formula; symmetry; functional; remark; result
I in Ni at 500 K; -; ML-DFT-r2SCAN; -; segregation free energy at grain boundaries (ΔF_seg) -1.34 eV
Sr₂CN₂Br₂; C2/m; ML-DFT-r2SCAN; without LO-TO splitting; ω_max(Γ) 2108 cm⁻¹